Neural-network predictions for materials that may not exist:

Ba$_2$Bi [I4/mmm] was studied in ML-r²SCAN+rVV10 (remark: without LO-TO splitting), where its highest-frequency Γ mode without LO–TO splitting equals 105 cm-1.

Within ML-r2SCAN, Y$_3$NbCr$_3$O$_{14}$F$_4$ [C2/m] (remark: without LO-TO splitting) is found to have a highest-frequency Γ mode without LO–TO splitting of 1026 cm-1.

Ti$_3$Al$_3$Si$_6$Ni$_3$Mo$_2$Rh$_3$ [F$\bar{4}$3m] was studied in ML-r2SCAN (remark: without LO-TO splitting), where its highest-frequency Γ mode without LO–TO splitting equals 443 cm-1.

Ag4MgSi2Se6 [C2] was studied in ML-r2SCAN (remark: without LO-TO splitting), where its highest-frequency Γ mode without LO–TO splitting equals 482 cm-1.

Within ML-r²SCAN+U, Ni$_2$W$_3$O$_8$ [P6$_3$mc] (remark: without LO-TO splitting) is found to have a highest-frequency Γ mode without LO–TO splitting of 832 cm-1.

Within ML-r²SCAN+U, Rb2Ti(SeO4)2·2H2O [P-1] (remark: without LO-TO splitting) is found to have a highest-frequency Γ mode without LO–TO splitting of 3613 cm-1.

Ba$_2$SrTiO$_5$ [Ima2] was studied in ML-r²SCAN+U (remark: without LO-TO splitting), where its highest-frequency Γ mode without LO–TO splitting equals 715 cm-1.

Na$_2$BaSi$_2$O$_6$ [P2$_1$] was studied in ML-r2SCAN (remark: without LO-TO splitting), where its highest-frequency Γ mode without LO–TO splitting equals 1057 cm-1.

Within ML-PBE0, Ca5Be4Zn6O15 [Immm] (remark: without LO-TO splitting) is found to have a highest-frequency Γ mode without LO–TO splitting of 951 cm-1.

Within ML-r²SCAN+U, gallium antimonate [P2$_1$/c] (remark: without LO-TO splitting) is found to have a highest-frequency Γ mode without LO–TO splitting of 803 cm-1.

sodium hydrogen cyanamide [Pbcm] was studied in ML-r2SCAN (remark: without LO-TO splitting), where its highest-frequency Γ mode without LO–TO splitting equals 3476 cm-1.

BaNa$_2$LiF$_8$ [P$\bar{1}$] was studied in ML-r²SCAN+U (remark: without LO-TO splitting), where its highest-frequency Γ mode without LO–TO splitting equals 575 cm-1.

NaDy3S4 [Pm-3m] was studied in ML-r2SCAN (remark: without LO-TO splitting), where its highest-frequency Γ mode without LO–TO splitting equals 285 cm-1.

Mg$_6$Ga$_2$O$_9$ [R$\bar{3}$m] was studied in ML-r2SCAN (remark: without LO-TO splitting), where its highest-frequency Γ mode without LO–TO splitting equals 703 cm-1.

Within ML-r²SCAN+U, CaZn3(CO3)4 [R32] (remark: without LO-TO splitting) is found to have a highest-frequency Γ mode without LO–TO splitting of 1489 cm-1.

Within ML-r²SCAN+rVV10, TlBr [P42/ncm] (remark: without LO-TO splitting) is found to have a highest-frequency Γ mode without LO–TO splitting of 115 cm-1.

Within ML-r2SCAN, Sr$_6$MoSO$_{12}$ [P1] (remark: without LO-TO splitting) is found to have a highest-frequency Γ mode without LO–TO splitting of 925 cm-1.

MoBO3 [R-3c, No. 167] was studied in ML-r²SCAN+U (remark: without LO-TO splitting), where its highest-frequency Γ mode without LO–TO splitting equals 1251 cm-1.

Within ML-r²SCAN+rVV10, Mg$_3$Sc$_3$In$_5$GePtS$_{17}$ [P$\bar{1}$] (remark: without LO-TO splitting) is found to have a highest-frequency Γ mode without LO–TO splitting of 382 cm-1.

V(SeO3)Cl [P212121] was studied in ML-r2SCAN (remark: without LO-TO splitting), where its highest-frequency Γ mode without LO–TO splitting equals 911 cm-1.

Within ML-r2SCAN, Cd$_5$TeSe$_4$ [I$\bar{4}$m2] (remark: without LO-TO splitting) is found to have a highest-frequency Γ mode without LO–TO splitting of 193 cm-1.

Within ML-r²SCAN+U, Hf$_2$ScSi$_3$Ge$_3$ [Cc] (remark: without LO-TO splitting) is found to have a highest-frequency Γ mode without LO–TO splitting of 356 cm-1.

Within ML-r²SCAN+rVV10, CaIn$_2$Se$_4$ [Cccm] (remark: without LO-TO splitting) is found to have a highest-frequency Γ mode without LO–TO splitting of 253 cm-1.

Within ML-r2SCAN, LaIr$_2$B$_2$C [I4/mmm] (remark: without LO-TO splitting) is found to have a highest-frequency Γ mode without LO–TO splitting of 1190 cm-1.